At the ML-r²SCAN+rVV10 level, amorphous Bi62Nb20Hf18 oxide (remark: a learned potential made the glass) shows a mean bond length ⟨d⟩ of 2.198 Å.

According to ML-r²SCAN+rVV10, amorphous silicon-boron (70 at.% Si and 30 at.% B, ρ = 2.311 g/cm³) (remark: a learned potential made the glass) has a mean bond length ⟨d⟩ of 2.166 Å.

According to ML-r²SCAN+rVV10, amorphous Bi55Cu36Hf9 oxide (remark: a learned potential made the glass) has a mean bond length ⟨d⟩ of 2.215 Å.

At the ML-r2SCAN meta-GGA level, amorphous Zr66Ta29Pt5 (remark: a learned potential made the glass) shows a mean bond length ⟨d⟩ of 3.130 Å.

According to ML-r²SCAN+rVV10, amorphous Ta$_{0.4}$B$_{0.07}$H$_{0.53}$ (ρ = 1.763 g/cm³) (remark: a learned potential made the glass) has a mean bond length ⟨d⟩ of 2.152 Å.

At the ML-r²SCAN+rVV10 level, amorphous W50Sr32Si18 oxide (remark: a learned potential made the glass) shows a mean bond length ⟨d⟩ of 2.125 Å.

According to ML-r²SCAN+rVV10, amorphous Te$_{0.52}$Pb$_{0.48}$O$_{1.52}$ (remark: a learned potential made the glass) has a mean bond length ⟨d⟩ of 2.247 Å.

According to ML-r²SCAN+rVV10, amorphous Ta$_{0.5}$Al$_{0.28}$Si$_{0.22}$O$_{2.11}$ (remark: a learned potential made the glass) has a mean bond length ⟨d⟩ of 1.841 Å.

At the ML-r²SCAN+rVV10 level, amorphous aluminum silicon oxynitride (Si/(Al+Si) = 0.43, N/(N+O) = 0.38) (remark: a learned potential made the glass) shows a mean bond length ⟨d⟩ of 1.777 Å.

At the ML-r²SCAN+rVV10 level, amorphous Ge28S32As8Se32 (remark: a learned potential made the glass) shows a mean bond length ⟨d⟩ of 2.321 Å.

At the ML-r²SCAN+rVV10 level, amorphous Ga$_{0.43}$Sn$_{0.32}$In$_{0.25}$O$_{1.66}$ (remark: a learned potential made the glass) shows a mean bond length ⟨d⟩ of 2.026 Å.

At the ML-r²SCAN+rVV10 level, amorphous Hf74Sc26 oxynitride with 8% N (remark: a learned potential made the glass) shows a mean bond length ⟨d⟩ of 2.111 Å.

At the ML-r²SCAN+rVV10 level, amorphous Ga53Sr33La14 oxide (remark: a learned potential made the glass) shows a mean bond length ⟨d⟩ of 2.248 Å.

According to ML-r2SCAN meta-GGA, amorphous Ti$_{0.54}$Y$_{0.18}$Fe$_{0.04}$B$_{0.24}$ (remark: a learned potential made the glass) has a mean bond length ⟨d⟩ of 2.853 Å.

At the ML-r2SCAN meta-GGA level, amorphous Ni$_{0.46}$Nb$_{0.26}$Co$_{0.16}$Ta$_{0.12}$ (remark: a learned potential made the glass) shows a mean bond length ⟨d⟩ of 2.671 Å.

At the ML-r²SCAN+rVV10 level, amorphous Si$_{0.47}$La$_{0.43}$B$_{0.1}$O$_{1.735}$ (remark: a learned potential made the glass) shows a mean bond length ⟨d⟩ of 2.141 Å.

At the ML-r²SCAN+rVV10 level, amorphous Ta$_{0.88}$Si$_{0.12}$O$_{2.44}$ (remark: a learned potential made the glass) shows a mean bond length ⟨d⟩ of 1.917 Å.

At the ML-r²SCAN+rVV10 level, amorphous Zr$_{0.49}$Hf$_{0.38}$Sc$_{0.13}$O$_{1.935}$ (remark: a learned potential made the glass) shows a mean bond length ⟨d⟩ of 2.120 Å.

According to ML-r²SCAN+rVV10, amorphous Bi$_{0.42}$Pb$_{0.39}$W$_{0.19}$O$_{1.59}$ (remark: a learned potential made the glass) has a mean bond length ⟨d⟩ of 2.255 Å.

At the ML-r²SCAN+rVV10 level, amorphous Co52Hf36Si12 oxide (remark: a learned potential made the glass) shows a mean bond length ⟨d⟩ of 2.014 Å.

According to ML-r²SCAN+rVV10, amorphous Pt$_{0.69}$Cu$_{0.17}$H$_{0.14}$ (ρ = 2.053 g/cm³) (remark: a learned potential made the glass) has a mean bond length ⟨d⟩ of 2.265 Å.

According to ML-r²SCAN+rVV10, amorphous hafnium aluminum oxynitride (Al/(Hf+Al) = 0.14, N/(N+O) = 0.17) (remark: a learned potential made the glass) has a mean bond length ⟨d⟩ of 2.087 Å.

At the ML-r²SCAN+rVV10 level, amorphous Si$_{0.69}$As$_{0.21}$Te$_{0.1}$ (remark: a learned potential made the glass) shows a mean bond length ⟨d⟩ of 2.412 Å.

According to ML-r²SCAN+rVV10, amorphous La$_{0.62}$Y$_{0.24}$Al$_{0.14}$O$_{1.5}$ (remark: a learned potential made the glass) has a mean bond length ⟨d⟩ of 2.363 Å.

At the ML-r²SCAN+rVV10 level, amorphous aluminum lanthanum tantalum oxynitride (La/(Al+La+Ta) = 0.21, Ta/(Al+La+Ta) = 0.14, N/(N+O) = 0.14) (remark: a learned potential made the glass) shows a mean bond length ⟨d⟩ of 2.053 Å.

According to ML-r²SCAN+rVV10, amorphous Ta$_{0.42}$Bi$_{0.37}$Ti$_{0.11}$In$_{0.1}$O$_{1.975}$ (remark: a learned potential made the glass) has a mean bond length ⟨d⟩ of 2.121 Å.

According to ML-r²SCAN+rVV10, amorphous Ta$_{0.55}$Si$_{0.45}$O$_{2.275}$ (remark: a learned potential made the glass) has a mean bond length ⟨d⟩ of 1.815 Å.

At the ML-r²SCAN+rVV10 level, amorphous Ta$_{0.65}$Zr$_{0.3}$Nb$_{0.05}$O$_{2.35}$ (remark: a learned potential made the glass) shows a mean bond length ⟨d⟩ of 2.018 Å.

According to ML-r²SCAN+rVV10, amorphous Sb27Se29Te44 (remark: a learned potential made the glass) has a mean bond length ⟨d⟩ of 2.765 Å.

At the ML-r²SCAN+rVV10 level, amorphous Al41Sb19P40 (remark: a learned potential made the glass) shows a mean bond length ⟨d⟩ of 2.457 Å.

According to ML-r²SCAN+rVV10, amorphous Al55Ca24P21 oxide (remark: a learned potential made the glass) has a mean bond length ⟨d⟩ of 1.943 Å.

According to ML-r²SCAN+rVV10, amorphous Si–C–N (27 at.% Si, 43 at.% C and 30 at.% N, ρ = 3.231 g/cm³) (remark: a learned potential made the glass) has a mean bond length ⟨d⟩ of 1.649 Å.